Machine-learning estimates, not calculations

We ran ML-estimated r2SCAN on Hf_int in charge state +4 in AlN (wurtzite) and found that its migration enthalpy is 1.86 eV.
We ran ML-predicted HSE06 on the Ga vacancy immediately neighbouring the Zr-on-Ga substitution in zinc-blende GaSb (space group F-43m) and found that its complex binding energy for total charge -1 is 0.62 eV.
We ran surrogate r2SCAN on Cd hopping via vacancies in C (space group Fd-3m) (diamond-cubic, on C's site, paired with a vacancy of C, charge 0) and found that its hopping barrier for long-range diffusion is 9.71 eV.
We ran ML-estimated r2SCAN on Pt hopping via vacancies in TaC (space group Fm-3m) (rock-salt, on C's site, paired with a vacancy of C) and found that its diffusion barrier is 4.18 eV.
When Ta replacing a Ga atom beside a Mg atom occupying a Ga site in zinc-blende GaAs is calculated with ML-predicted HSE06, the binding energy (positive if they attract) (between neutral defects) is 1.29 eV.
We ran estimated r2SCAN on F on interstitial sites in Au (space group Fm-3m) (fcc) and found that its migration energy is 0.35 eV.
We ran ML-predicted HSE06 on potassium on the zinc site next to a Fe_i interstitial in zinc-blende ZnSe (space group F-43m) and found that its energy released by the reaction K_Zn(-1) + Fe_i(+2) → K_Zn–Fe_i(+1) is 1.08 eV.
We ran estimated HSE06 on C on W's site next to Mg on W's site in 2H-WS2 and found that its binding energy (positive if they attract) (Fermi level at mid-gap) is 0.69 eV.
When C at an O site next to an extra, interstitial Cu atom in α-Al2O3 is calculated with surrogate HSE06 (remark: shallow levels aren't counted), the thermodynamic +5/+4 level above the valence band is 1.23 eV.
When one Ba atom in place of a host Hf atom in the first coordination shell of an extra Fe atom between lattice sites in monoclinic HfO2 is calculated with surrogate HSE06, the neutral-state association energy is 4.33 eV.
We ran ML-HSE06 on the nearest-neighbour pair of interstitial F and a single Na atom replacing Zr in zircon (ZrSiO4) (remark: shallow levels aren't counted) and found that its -1/-2 transition level relative to the CBM (downward) is 4.92 eV.
When mobile interstitial F in NiSi (space group Pnma) (orthorhombic) is calculated with ML-r2SCAN, the hopping barrier for long-range diffusion is 0.56 eV.
We ran surrogate HSE06 on a Be_Ga substitution next to substitutional Y on the Ga sublattice in alpha-GaN and found that its reaction energy gain for Be_Ga(-1) + Y_Ga(0) → Be_Ga–Y_Ga(-1) is 0.2 eV.
We ran ML-predicted HSE06 on the B_Hf-Sr_Si complex in zircon-type HfSiO4 and found that its binding energy of the +2 complex is 2.65 eV.
We ran ML-estimated HSE06 on Ti on Si's site next to interstitial Fe in 4H-SiC (space group P63mc) and found that its binding energy for E_F pinned at mid-gap is 0.53 eV.
When a vacancy of Si next to interstitial C in α-quartz SiO2 is calculated with estimated HSE06 (remark: shallow levels aren't counted), the -1/-2 level, VBM-referenced is 4.91 eV.
We ran ML-HSE06 on a Na_Zr substitution next to Si substituting for Hf in Hf0.5Zr0.5O2 in hafnia's polar orthorhombic form, with Hf and Zr in alternate (001) planes (remark: shallow levels aren't counted) and found that its transition level above valence band (0/-1) is 1.03 eV.
When the first-neighbour pair formed by C substituting for Be and a vacancy on the Be sublattice in wurtzite BeO is calculated with ML-predicted HSE06, the pair binding energy (C_Be(0) + v_Be(-2) → C_Be–v_Be(-2)) is 0.6 eV.
We ran ML-predicted HSE06 on a complex of a boron atom occupying an indium site and niobium replacing an indium atom in bixbyite In2O3 (remark: shallow levels aren't counted) and found that its transition level above valence band (+3/+2) is 0.15 eV.
When a C_B substitution next to a Ga atom occupying a B site in h-BN (space group P63/mmc) is calculated with ML-HSE06, the binding energy (positive if they attract) (C_B(0) + Ga_B(0) → C_B–Ga_B(0)) is 0.33 eV.
We ran estimated HSE06 on one Te atom in place of a host Ge atom and Sn occupying one Ge site side by side in germanium and found that its neutral complex dissociation energy is 0.06 eV.
We ran surrogate r2SCAN on the Si_O–V_O complex in charge state 0 in wurtzite ZnO and found that its energy barrier for diffusion (excluding formation) is 2.17 eV.
When W on the Zr site beside Ga at a Zr site in monoclinic ZrO2 is calculated with ML-estimated HSE06, the binding energy in the neutral charge state is 3.14 eV.
When the C_O-Co_i pair in hexagonal GeO2 is calculated with ML-HSE06 (remark: shallow levels aren't counted), the ε(+4/+2) − E_V is 0.87 eV.